Machine-learning estimates, not calculations

## LaMg$_{3}$ (100)/ZrSi (111)
ML-predicted r2SCAN+rVV10 results
interface separation energy: 1.89 J m⁻²

## Ir (110)/PbBr$_{2}$ (001)
ML-predicted r2SCAN+rVV10 results
remark: this method failed a lab check: work of separation
interface separation energy: 1.28 J m⁻²

## PdCoO$_{2}$ (0001)/ZrSi (001)
ML-predicted r2SCAN+rVV10 results
interface separation energy: 4.88 J m⁻²

## tetragonal PbTiO$_{3}$ (100)/CdF$_{2}$ (110)
ML-predicted r2SCAN+rVV10 results
interface separation energy: 1.44 J m⁻²

## IrGe$_{4}$ (10$\bar{1}$1)/NbRuSb (100)
ML-predicted r2SCAN+rVV10 results
remark: this method failed a lab check: work of separation
interface separation energy: 2.29 J m⁻²

## CdZnTe$_{2}$ (001) [zincblende (100)]/MgH$_{2}$ (110)
ML-predicted r2SCAN+rVV10 results
interface separation energy: 0.57 J m⁻²

## P-31m Ta2N(0001) on P42/mnm MgH2(101)
ML-predicted r2SCAN+rVV10 results
remark: this method failed a lab check: work of separation
interface separation energy: 2.81 J m⁻²

## TaRu (101)/ScB$_{2}$ (0001)
ML-predicted r2SCAN+rVV10 results
interface separation energy: 5.75 J m⁻²